Surrogate-model predictions for possibly hypothetical materials (not simulated directly):

crystal & symmetry & case & theory & remark & transition level above valence band (0/-1) [eV] \\
\hline
Sr6Ac2Al4O15 & C2 & Mn on Ac's site & ML-HSE & further charges may be stable & 2.1 \\
Na14Ba2O9 & P-3 & Na on Ba's site & ML-HSE & further charges may be stable & 0.8 \\
rhombohedral LiTaO$_{3}$ & No. 161 & tungsten-for-tantalum substitution (WTa) & ML-HSE & further charges may be stable & 4.4 \\
monoclinic As$_{2}$Se$_{3}$ & No. 14 & antisite selenium on the arsenic sublattice (SeAs) & ML-r2SCAN+rVV10 with HSE06 band edges & further charges may be stable & 1.0 \\
cubic ordered AlSb$_{0.125}$As$_{0.875}$ & No. 216 & magnesium-for-arsenic substitution (MgAs) & ML-HSE & further charges may be stable & 1.1 \\
orthorhombic CaGaO(BO$_{3}$) & No. 37 & nitrogen-for-oxygen substitution (NO) & ML-r2SCAN with HSE06 band edges & further charges may be stable & 3.0 \\
orthorhombic AgAlO$_{2}$ & - & titanium-for-aluminum substitution (TiAl) & ML-r2SCAN with HSE06 band edges & further charges may be stable & 2.8 \\
BeTe & F-43m & Sb on Te's site & ML-r2SCAN with HSE06 band edges & further charges may be stable & 0.6 \\
orthorhombic Ge$_{4}$Se$_{9}$ & No. 29 & fluorine-for-selenium substitution (FSe) & ML-r2SCAN+rVV10 with HSE06 band edges & further charges may be stable & 1.1 \\
A-type Dy$_{2}$O$_{3}$ & - & interstitial dysprosium (Dy$_\text{i}$) & ML-r2SCAN with HSE06 band edges & further charges may be stable; 4f levels left out & 5.4 \\
monoclinic Sb$_{2}$(SO$_{4}$)$_{3}$ & No. 14 & tin-for-antimony substitution (SnSb) & ML-r2SCAN with HSE06 band edges & further charges may be stable & 1.9 \\
cubic ordered Mg$_{0.125}$Zn$_{0.875}$Se & No. 216 & antisite zinc on the selenium sublattice (ZnSe) & ML-HSE & further charges may be stable & 2.3 \\
orthorhombic Rb$_{2}$AgNbS$_{4}$ & No. 70 & carbon-for-sulfur substitution (CS) & ML-HSE & further charges may be stable & 1.9 \\
monoclinic C$_{12}$H$_{13}$ClO & No. 9 & niobium-for-carbon substitution (NbC) & ML-r2SCAN with HSE06 band edges & further charges may be stable & 3.5 \\
Sr2ZnPdO5 & Cmc21 & Zn vacancy & ML-HSE & further charges may be stable & 1.1 \\
rhombohedral La$_{3}$Re$_{5}$O$_{22}$ & No. 148 & antisite lanthanum on the rhenium sublattice (LaRe) & ML-HSE & further charges may be stable & 2.9 \\
tetragonal CuBe$_{2}$GaS$_{4}$ & No. 82 & copper-site vacancy (VCu) & ML-r2SCAN with HSE06 band edges & further charges may be stable & 0.3 \\
C14H8Cu2N6O & C2/c & N vacancy & ML-r2SCAN+rVV10 with HSE06 band edges & further charges may be stable & 0.9 \\
GeSeS & P21/c & Zn on S's site & ML-HSE & further charges may be stable & 1.9 \\
triclinic RuW$_{2}$Se$_{4}$ & No. 2 & nitrogen-for-selenium substitution (NSe) & ML-r2SCAN with HSE06 band edges & further charges may be stable & 0.3 \\
tetragonal ordered Mg$_{0.7}$Cd$_{0.3}$O & No. 123 & chlorine-for-oxygen substitution (ClO) & ML-r2SCAN with HSE06 band edges & further charges may be stable & 2.6 \\
tetragonal ZnGa$_{2}$GeAs$_{4}$ & No. 121 & lithium-for-zinc substitution (LiZn) & ML-HSE & further charges may be stable & 0.0 \\
tetragonal Zn$_{2}$OSe & No. 122 & carbon-for-oxygen substitution (CO) & ML-HSE & further charges may be stable & 1.3 \\
tetragonal Sr$_{2}$GaSbO$_{6}$ & No. 87 & silicon-for-antimony substitution (SiSb) & ML-r2SCAN with HSE06 band edges & further charges may be stable & 1.3 \\